# Output of a DFT surrogate for possibly hypothetical materials (not calculations)

With ML-HSE06+SOC, we obtain for the Ge₀.₉₃₇₅Si₀.₀₆₂₅–Cd₀.₀₆₂₅Mg₀.₉₃₇₅S₀.₈₁₂₅Se₀.₁₈₇₅ heterointerface (substrate: GaAs(001)) an estimated second layer's gap of 3.93 eV.
Calculations on In0.25Ga0.75As/Al0.625Ga0.375As on GaAs(001) with ML-HSE06+SOC yield an estimated second layer's gap of 1.96 eV.